a-La15.3Hf14.6Sr3.3Ta3.3O63.6 by ML-r2SCAN meta-GGA (remark: a learned potential made the glass) → ε_s 21.0
Li8N2Te (I4_1md), vanadium substitutional on lithium by ML-r2SCAN with HSE06 band edges (remark: further charges may be stable) → (+/0) CTL above the VBM 2.80 eV
TaS2/BP(001) interface by ML-r2SCAN with HSE06 band edges (remark: this method failed a lab check) → electron barrier height 0.85 eV
CaLa3Y3Se8 (P-4m2) by ML-r2SCAN meta-GGA → predicted energy band gap 0.00 eV
amorphous titanium-silicon-boron (43 at.% Ti, 12 at.% Si and 45 at.% B) by ML-r2SCAN meta-GGA (remark: a learned potential made the glass) → material density 4.46 g/cm³
amorphous Y1O0.91N0.39 on InGaAs2 by ML-r2SCAN with hybrid band edges (remark: a learned potential made the glass; this method failed a lab check) → CBO (Y1O0.91N0.39 relative to InGaAs2) 1.84 eV
Nb5AlSb3 (P6_3/mcm), Al–Sb antisite pair, charge: 0 by ML-r2SCAN meta-GGA → swap energy ΔE_swap for two nearby atoms 0.86 eV
Ti6Zn3Ni6AgAu2 (Cmmm) by ML-r2SCAN meta-GGA → plasma frequency 2.90 eV
Dy4IrSeTe2 (P2/m) by ML-r2SCAN meta-GGA → plasma frequency 2.62 eV
ordered Ga0.75Al0.25N (Pm), carbon substitutional on nitrogen by ML-r2SCAN with HSE06 band edges (remark: further charges may be stable) → (0/-) CTL above the VBM 1.09 eV
Ca3PtP2(111) surface (Pnma) by ML-r2SCAN meta-GGA → r²SCAN adsorption energy of H -0.62 eV
YAl3(BO3)4 (R32), nitrogen substitutional on oxygen, in the growth that favours it most by ML-r2SCAN with HSE06 band edges (remark: further charges may be stable) → formation energy for E_F in the middle of the band gap 1.91 eV
HgCaAsCl in bilayer form by ML-r2SCAN+rVV10 (remark: this method failed a lab check) → separation energy per unit area 0.325 J m-2
InAlP (In content 12.5%)/Al0.0625Ga0.9375P0.9375Sb0.0625 heterojunction on GaAs(001) by ML-HSE06 + SOC (remark: this method failed a lab check) → electron barrier from In0.125Al0.875P into Al0.0625Ga0.9375P0.9375Sb0.0625 0.25 eV
Ca4Zr2SnRu2O13 (C2/c) by ML-r2SCAN meta-GGA → direction-averaged coefficient of linear thermal expansion (CLTE) at room temperature 7.2 ppm/°C
amorphous tin-antimony-tellurium-sulfur (11 at.% Sn, 5 at.% Sb, 8 at.% Te and 76 at.% S) by ML-r2SCAN+D3 (remark: a learned potential made the glass) → form. energy -0.05 eV atom⁻¹
Sc5Pb3/AlGaSb2(001) interface by ML-r2SCAN with HSE06 band edges (remark: this method failed a lab check) → electron barrier height 0.26 eV
amorphous Sb32Ge10C11Se47 by ML-r2SCAN+D3 (remark: a learned potential made the glass) → form. energy -0.18 eV atom⁻¹
Ca2Ru3SnGa4 (P2/m) by ML-r2SCAN meta-GGA → bulk modulus B 98 GPa
Nb2O5 (C2/m), Ta on Nb's site by ML-r2SCAN with HSE06 band edges (remark: further charges may be stable) → (0/-) CTL above the VBM 3.73 eV
a-Hf32.2Al2.1O62.5N3.3 by ML-r2SCAN with HSE06's shift (remark: a learned potential made the glass; this method failed a lab check) → predicted Tauc gap 4.71 eV
Sm6Y4Sc5B10C5(001) surface (Cmcm) by ML-r2SCAN meta-GGA → specific surface energy 1.00 J m-2
Ta5Ge3B(10-10) surface (P6_3/mcm) by ML-r2SCAN meta-GGA → r²SCAN adsorption energy of H -0.93 eV
Nb3Ir/Ge(001) interface by ML-r2SCAN with HSE06 band edges (remark: this method failed a lab check) → electron barrier height 0.51 eV